A fitted model's guesses for known or invented materials:

ML-r2SCAN meta-GGA predicts that LiHg$_3$ (space group P6$_3$/mmc) has a vibrational Helmholtz energy A$_{vib}$ at 50 K of 13.6 meV per atom.

ML-r²SCAN+U predicts that mikasaite (iron(III) sulphate) has a vibrational Helmholtz energy A$_{vib}$ at 50 K of 95.1 meV per atom.

ML-r2SCAN meta-GGA gives Mg2ZnTe3 (space group Cc) a vibrational Helmholtz energy A$_{vib}$ at 50 K of 26.3 meV per atom.

ML-r²SCAN+U gives Zn$_3$Pb$_2$O$_{10}$F$_5$ (space group F222) a vibrational Helmholtz energy A$_{vib}$ at 50 K of 57.3 meV per atom.

ML-r²SCAN+rVV10 predicts that CuSn2F12 (space group P-1) has a vibrational Helmholtz energy A$_{vib}$ at 50 K of 54.8 meV per atom.

ML-r²SCAN+U gives CoAs$_2$O$_6$ (space group P-31m) a vibrational Helmholtz energy A$_{vib}$ at 50 K of 82.5 meV per atom.

ML-r2SCAN meta-GGA predicts that SrCdIn$_4$O$_8$ (space group R3) has a vibrational Helmholtz energy A$_{vib}$ at 50 K of 54.7 meV per atom.

ML-r²SCAN+U predicts that Na$_2$FeP$_2$O$_7$ (space group Pbcm) has a vibrational Helmholtz energy A$_{vib}$ at 50 K of 83.7 meV per atom.

ML-r²SCAN+U predicts that Ba$_3$Co$_2$WS$_9$ (space group P6$_3$mc) has a vibrational Helmholtz energy A$_{vib}$ at 50 K of 36.4 meV per atom.

ML-r²SCAN+U predicts that Ca$_2$TiWO$_6$ (space group P-1) has a vibrational Helmholtz energy A$_{vib}$ at 50 K of 62.1 meV per atom.

ML-r2SCAN meta-GGA predicts that CsLiIn$_2$F$_8$ (space group Cm) has a vibrational Helmholtz energy A$_{vib}$ at 50 K of 45.7 meV per atom.

ML-r2SCAN meta-GGA predicts that V$_3$H (space group Pm-3n) has a vibrational Helmholtz energy A$_{vib}$ at 50 K of 77.0 meV per atom.

ML-r2SCAN meta-GGA gives Y$_6$Ni$_7$Al$_{16}$ (space group Fm-3m) a vibrational Helmholtz energy A$_{vib}$ at 50 K of 40.6 meV per atom.

ML-r2SCAN meta-GGA gives OsAs$_2$ (space group P4$_2$nm) a vibrational Helmholtz energy A$_{vib}$ at 50 K of 37.4 meV per atom.

ML-r2SCAN meta-GGA gives LiSr2ReAs4 (space group P21/m) a vibrational Helmholtz energy A$_{vib}$ at 50 K of 28.7 meV per atom.

ML-r2SCAN meta-GGA predicts that Rb2BiSbO4 (space group C2) has a vibrational Helmholtz energy A$_{vib}$ at 50 K of 41.7 meV per atom.